ML-r2SCAN+rVV10 predicts that a NiAl(110) contact to monolayer arsenene has an unrelaxed work of adhesion of 1.1 J/m2.